Surrogate-model predictions

Q: What does estimated HSE06 give for the Zn-Cl pair (Zn_Si–Cl_i) in diamond cubic Si (Fd-3m)?
A: The binding energy (positive if they attract) (Zn_Si(-2) + Cl_i(+1) → Zn_Si–Cl_i(-1)) is 1.51 eV.

Task: estimate the ML-predicted HSE06 result for the Se-vacancy pair (SeN–VN) in hexagonal GaN.
Answer: binding energy (positive if they attract) (Se_N(+1) + v_N(-1) → Se_N–v_N(0)) 1.22 eV

Task: estimate the ML-estimated HSE06 result for the K-Ti pair (KHf–TiHf) in monoclinic HfO2.
Answer: binding energy (positive if they attract) (Fermi level at the host's own trapped hole's level) 0.68 eV

Task: estimate the ML-estimated HSE06 result for the Ba-Y pair (BaZr–YZr) in m-ZrO2.
Answer: binding energy (positive if they attract) (Ba_Zr(0) + Y_Zr(-1) → Ba_Zr–Y_Zr(-1)) 0.31 eV

Q: What does surrogate HSE06 give for Ti on Si's site next to interstitial Fe in 4H-SiC (P63mc)?
A: The binding energy (positive if they attract) (Ti_Si(0) + Fe_i(0) → Ti_Si–Fe_i(0)) is 0.69 eV.